## La2FeAg in P21/m
ML-r2SCAN+rVV10 results
bulk elastic modulus: 44.8 GPa

## Ti10P3H27C20N6O9 in P-1
ML-r2SCAN+rVV10 results
bulk elastic modulus: 25.8 GPa

## Mg8AgGe2 in C2/m
ML-r2SCAN results
bulk elastic modulus: 49.8 GPa

## ThCu4Pt8 in P2/c
ML-r2SCAN results
bulk elastic modulus: 203 GPa